Machine-learning estimates, not calculations

Task: estimate the estimated HSE06 result for Zr on O's site next to interstitial K in monoclinic ZrO2 (space group P21/c) (remark: shallow levels aren't counted).
Answer: (+5/+7) defect level above the top of the valence band 2.02 eV

Q: What does estimated HSE06 give for the (S_N–Mo_Ga) defect complex in gallium mononitride (remark: shallow levels aren't counted)?
A: The (0/+1) defect level above the top of the valence band is 3.05 eV.

Task: estimate the ML-predicted HSE06 result for the (V_In–Be_Zn) defect complex in indium gallium zinc oxide (space group P2/m) (an ordered alloy) (remark: shallow levels aren't counted).
Answer: (0/+1) defect level above the top of the valence band 0.7 eV

Task: estimate the estimated HSE06 result for the (Ta_Sn–Sc_Sn) defect complex in tetragonal rutile tin(IV) oxide (remark: shallow levels aren't counted).
Answer: (0/+1) defect level above the top of the valence band 0.42 eV

Task: estimate the surrogate HSE06 result for C on N's site next to Se on N's site in wurtzite AlN (space group P63mc) (remark: shallow levels aren't counted).
Answer: (+1/+2) defect level above the top of the valence band 0.75 eV

Task: estimate the ML-HSE06 result for the (K_i–Si_Ge) defect complex in α-quartz germanium oxide (remark: shallow levels aren't counted).
Answer: (−1/+1) defect level above the top of the valence band 4.69 eV

Q: What does ML-HSE06 give for the (Zn_Si–Ge_Si) defect complex in 4H-carborundum (space group P6_3mc) (remark: shallow levels aren't counted)?
A: The (−2/−1) defect level above the top of the valence band is 1.1 eV.

Task: estimate the surrogate HSE06 result for the (Li_i–H_i) defect complex in elemental silicon (remark: shallow levels aren't counted).
Answer: (0/+2) defect level above the top of the valence band 0.09 eV

Task: estimate the estimated HSE06 result for the (Sr_Hf–Re_Si) defect complex in hafnium(IV) silicate (space group I4_1/amd) (remark: shallow levels aren't counted).
Answer: (+1/+3) defect level above the top of the valence band 0.09 eV

Task: estimate the ML-predicted HSE06 result for Mn on Ga's site next to S on O's site in beta-Ga2O3 (space group C2/m) (remark: shallow levels aren't counted).
Answer: (+2/+3) defect level above the top of the valence band 1.38 eV

Q: What does ML-estimated HSE06 give for the (S_O–Re_Hf) defect complex in monoclinic hafnium dioxide (remark: shallow levels aren't counted)?
A: The (0/+1) defect level above the top of the valence band is 3.55 eV.

Q: What does ML-estimated HSE06 give for the (S_O–Li_Si) defect complex in low quartz (silicon(IV) oxide) (remark: shallow levels aren't counted)?
A: The acceptor ionization energy (−1/0) is 2.79 eV.

Q: What does ML-estimated HSE06 give for the (Li_Al–C_O) defect complex in alpha-aluminium oxide (space group R-3c) (remark: shallow levels aren't counted)?
A: The (+5/+6) defect level above the top of the valence band is 0.05 eV.

Q: What does estimated HSE06 give for the (Mn_Hf–La_Zr) defect complex in ordered Hf0.5Zr0.5O2 (space group Pc) (an ordered alloy) (remark: shallow levels aren't counted)?
A: The (−3/−2) defect level above the top of the valence band is 3.09 eV.

Q: What does estimated HSE06 give for the (Be_i–C_Ti) defect complex in anatase titanium(IV) oxide (remark: shallow levels aren't counted)?
A: The (+2/+3) defect level above the top of the valence band is 0.49 eV.

Q: What does ML-predicted HSE06 give for Ti on Be's site next to interstitial Ni in wurtzite BeO (space group P63mc) (remark: shallow levels aren't counted)?
A: The (−4/−2) defect level above the top of the valence band is 9.29 eV.

Task: estimate the estimated HSE06 result for a zinc dopant on an yttrium site complexed with a manganese dopant on an yttrium site in bixbyite yttrium sesquioxide (remark: shallow levels aren't counted).
Answer: (0/+1) defect level above the top of the valence band 1.11 eV

Q: What does ML-estimated HSE06 give for the (Ni_i–W_In) defect complex in bixbyite indium sesquioxide (space group Ia-3) (remark: shallow levels aren't counted)?
A: The (+1/+2) defect level above the top of the valence band is 2.48 eV.

Task: estimate the ML-HSE06 result for the (Li_B–C_N) defect complex in zinc-blende boron nitride (remark: shallow levels aren't counted).
Answer: (−2/−1) defect level above the top of the valence band 2.64 eV

Task: estimate the surrogate HSE06 result for the (C_i–W_Cu) defect complex in cuprite (dicopper oxide) (remark: shallow levels aren't counted).
Answer: acceptor ionization energy (−1/0) 1.33 eV

Q: What does ML-predicted HSE06 give for the (Fe_i–Si_C) defect complex in carbon (space group Fd-3m) (remark: shallow levels aren't counted)?
A: The (+1/+2) defect level above the top of the valence band is 0.88 eV.

Task: estimate the ML-predicted HSE06 result for the (Hf_Mg–Be_Mg) defect complex in magnesium monoxide (remark: shallow levels aren't counted).
Answer: (+1/+2) defect level above the top of the valence band 5.16 eV

Task: estimate the surrogate HSE06 result for interstitial H next to interstitial vanadium (V, which isn't a vacancy) in β-Si3N4 (space group P63/m) (remark: shallow levels aren't counted).
Answer: (0/+1) defect level above the top of the valence band 2.96 eV

Task: estimate the ML-HSE06 result for the (N_i–Sb_Zn) defect complex in zinc monoxide (remark: shallow levels aren't counted).
Answer: (0/+1) defect level above the top of the valence band 2.12 eV